tetragonal ZnHfAs2O8 (space group I-4m2, #119) by ML-r2SCAN+U -> highest zone-centre LO frequency 966 cm-1
monoclinic NbLi2NaSi4O12 (space group P2/c, #13) by ML-DFT (r2SCAN) -> highest zone-centre LO frequency 1219 cm-1